Ca3TeS2 (Cc, No. 9) was studied in ML-r2SCAN meta-GGA, where its ωLO,max at Γ equals 327 cm^-1.
Within ML-r2SCAN meta-GGA, NaBaGaS3 (Pnma) is found to have an ωLO,max at Γ of 392 cm^-1.
Within ML-r2SCAN meta-GGA, BiRbS2 (C2/c, No. 15) is found to have an ωLO,max at Γ of 307 cm^-1.
BaNa6S4 (P63mc, No. 186) was studied in ML-r²SCAN+rVV10, where its ωLO,max at Γ equals 305 cm^-1.
Within ML-r²SCAN+rVV10, HgZn7Mg3Te4Se7 (P1, No. 1) is found to have an ωLO,max at Γ of 310 cm^-1.
Sr2Ca3V3O13 (P-3) was studied in ML-r²SCAN+U, where its ωLO,max at Γ equals 969 cm^-1.
Within ML-r2SCAN meta-GGA, sphene (TiCaSiO5) (C2/c, No. 15) is found to have an ωLO,max at Γ of 1011 cm^-1.
PrBi2O4Br (P4/mmm) was studied in ML-r2SCAN meta-GGA, where its ωLO,max at Γ equals 529 cm^-1.
SrLiBO3 (Pm, No. 6) was studied in ML-r2SCAN meta-GGA, where its ωLO,max at Γ equals 1360 cm^-1.
TlGeCl7 (P2, No. 3) was studied in ML-r2SCAN meta-GGA, where its ωLO,max at Γ equals 394 cm^-1.
SnSbBSe4 (P21, No. 4) was studied in ML-r²SCAN+rVV10, where its ωLO,max at Γ equals 787 cm^-1.
FrXeF7 (P213, No. 198) was studied in ML-r2SCAN meta-GGA, where its ωLO,max at Γ equals 586 cm^-1.
Within ML-r2SCAN meta-GGA, HfSeO5 (C2/c) is found to have an ωLO,max at Γ of 1010 cm^-1.
BaFeS2F (P4/nbm) was studied in ML-r2SCAN meta-GGA, where its ωLO,max at Γ equals 420 cm^-1.
RbCsSiSbTe6 (P-1, No. 2) was studied in ML-r2SCAN meta-GGA, where its ωLO,max at Γ equals 371 cm^-1.
Within ML-r2SCAN meta-GGA, Ca3SrP2O (R-3m, No. 166) is found to have an ωLO,max at Γ of 463 cm^-1.
Within ML-r2SCAN meta-GGA, CdNi2 (Pna21) is found to have an ωLO,max at Γ of 298 cm^-1.
Within ML-r²SCAN+U, YMnNbO6 (P312) is found to have an ωLO,max at Γ of 761 cm^-1.
Within ML-r2SCAN meta-GGA, LaScSe3 (Pnma) is found to have an ωLO,max at Γ of 295 cm^-1.
Within ML-r2SCAN meta-GGA, AlDy3O6 (Cmc21, No. 36) is found to have an ωLO,max at Γ of 790 cm^-1.
Within ML-r2SCAN meta-GGA, LiGdO2 (Immm, No. 71) is found to have an ωLO,max at Γ of 659 cm^-1.
Within ML-r²SCAN+rVV10, ErTlSe2 (R-3m, No. 166) is found to have an ωLO,max at Γ of 198 cm^-1.
In2Te2S (I41md, No. 109) was studied in ML-r²SCAN+rVV10, where its ωLO,max at Γ equals 348 cm^-1.
Within ML-r2SCAN meta-GGA, Ba7SrRu2O12 (P1) is found to have an ωLO,max at Γ of 609 cm^-1.